Surrogate-model predictions

2H-WS2 (P63/mmc), single C atom replacing S and a single Mo atom replacing W side by side by surrogate HSE06 (remark: shallow levels aren't counted) → transition level for 0/-1 relative to the VBM 0.54 eV
cubic InP (F-43m), Ti substituting for In next to interstitial F by ML-estimated HSE06 → equilibrium binding energy at mid-gap 0.6 eV
zinc-blende SiGe, nearest-neighbor pair of a V_Si vacancy and substitutional zirconium on the silicon sublattice, an ordered alloy by estimated HSE06 → pair binding energy (Zr_Si(0) + v_Si(0) → Zr_Si–v_Si(0)) 0.39 eV
diamond, Si on interstitial sites with charge -2 by ML-predicted r2SCAN → migration barrier 3.94 eV
alpha-quartz SiO2 (P3221), nearest-neighbor pair of interstitial nitrogen and iron on the silicon site by surrogate HSE06 → energy gain upon Fe_Si(-1) + N_i(+1) → Fe_Si–N_i(0) 2.05 eV
Hf0.5Zr0.5O2 in hafnia's polar orthorhombic form, with Hf and Zr in alternate (001) planes, La on Zr's site next to Zn on Hf's site by surrogate HSE06 → binding energy (attraction positive) for La_Zr(0) + Zn_Hf(+1) → La_Zr–Zn_Hf(+1) 1.19 eV
bixbyite Y2O3, Fe_i defect immediately neighbouring an interstitial Co atom by ML-HSE06 → binding energy evaluated at mid-gap -0.1 eV
alpha-SnO (P4/nmm), nearest-neighbour configuration of Te on the O sublattice and the O vacancy by ML-predicted HSE06 → energy lowering upon pairing, Te_O(0) + v_O(0) → Te_O–v_O(0) 0.6 eV
zinc-blende GaAs (F-43m), P occupying one As site next to a single Ga atom replacing As by ML-estimated HSE06 → binding energy (positive if they attract) (between neutral defects) 0.23 eV
cubic BN, Be interstitial and a single P atom replacing N on neighbouring sites by surrogate HSE06 (remark: shallow levels aren't counted) → transition level below conduction band (+1/0) 1.85 eV
monoclinic ZrO2 (P21/c), Ca on Zr's site next to interstitial vanadium (V, which isn't a vacancy) by ML-predicted HSE06 (remark: shallow levels aren't counted) → trap level Et − Ev (-/2-) 4.48 eV
wurtzite AlN, Fe substituting for Al paired with one Mo atom in place of a host Al atom at nearest-neighbour distance by ML-estimated HSE06 → energy gain upon Fe_Al(0) + Mo_Al(0) → Fe_Al–Mo_Al(0) 0.81 eV
hafnon (HfSiO4), nearest-neighbor pair of a Cl atom at an interstitial site and Ta in place of one Si atom by estimated HSE06 (remark: shallow levels aren't counted) → -1/-2 transition level relative to the CBM (downward) 1.13 eV
MgO (Fm-3m), nearest-neighbor pair of a Cr interstitial and Ga substituting for Mg by surrogate HSE06 → binding energy (positive if they attract) (Fermi level at the conduction band's bottom) 0.93 eV
crystalline InGaZnO4, with Ga and Zn ordered in rows, P_i in charge state +3 by surrogate HSE06 → hopping barrier for long-range diffusion 1.76 eV
wurtzite ZnO, Mg at a site normally held by Zn directly beside Mg at a site normally held by Zn by surrogate HSE06 → binding energy at E_F = the valence band's top -0.01 eV